ML-r2SCAN predicts that TeO2–Nb2O5–Ta2O5 glass (71.8 mol% TeO2, 24.4 mol% Nb2O5, 3.8 mol% Ta2O5) (remark: a learned potential made the glass) has a total dielectric constant (electronic + ionic) of 25.5.
ML-r2SCAN gives intermetallic Ir3Ga(001) [I4/mcm] a surface energy per unit area of 2.46 J m-2.